Estimates from a network trained on simulations

We ran ML-r2SCAN+rVV10 on Rb<sub>24</sub>Pt<sub>7</sub>Te<sub>4</sub> (Pm, #6) and found that its N(E<sub>F</sub>) is 0.285 per eV per atom.
When In<sub>7</sub>GeIr<sub>24</sub>PtO<sub>11</sub> (I4/mmm, #139) is calculated with ML-DFT (r2SCAN), the N(E<sub>F</sub>) is 0.464 per eV per atom.